{"formula": "Ta3Hf2Ge4", "sg": "P21/c", "case": "(11-3) surface", "xc": "ML-r2SCAN", "surface energy σ [J/m^2]": 1.86}
{"formula": "Ti₃Ru intermetallic", "sg": "Immm, #71", "case": "(011) face", "xc": "ML-LDA", "surface energy σ [J/m^2]": 2.50}
{"formula": "CdSbAs", "sg": "P4₁2₁2, #92", "case": "(001) face", "xc": "ML-r2SCAN", "surface energy σ [J/m^2]": 0.37}
{"formula": "Y5Ga2Ta3Os10", "sg": "I4/mmm", "case": "(118) surface", "xc": "ML-r2SCAN", "surface energy σ [J/m^2]": 2.36}